A fitted model's guesses for real and hypothetical materials (not first-principles results):

glassy Ga₄₄Te₃₃Ge₁₃S₁₀; ML-r2SCAN+rVV10 (remark: a learned potential made the glass); formation energy: -0.26 eV/atom
Cu2MgSiSe4 (I-42m); ML-r²SCAN (remark: without LO-TO splitting); highest zone-center phonon frequency: 405 cm-1